{"formula": "Al0.7Nb0.3O1.8/Ge gate stack", "xc": "ML-r2SCAN with hybrid band edges", "remark": "a learned potential made the glass; this method failed a lab check", "electron barrier [eV]": 1.87}
{"formula": "Sm0.6Ho0.4O1.5/GaN gate stack", "xc": "ML-r2SCAN with hybrid band edges", "remark": "a learned potential made the glass; this method failed a lab check; 4f levels left out", "electron barrier [eV]": 1.24}
{"formula": "amorphous Ta0.7In0.3O2.2 on GaN", "xc": "ML-r2SCAN with hybrid band edges", "remark": "a learned potential made the glass; this method failed a lab check", "electron barrier [eV]": 0.92}
{"formula": "ScYO3/ML MoTe2 gate stack", "xc": "ML-r2SCAN with hybrid band edges", "remark": "a learned potential made the glass; this method failed a lab check", "electron barrier [eV]": 2.75}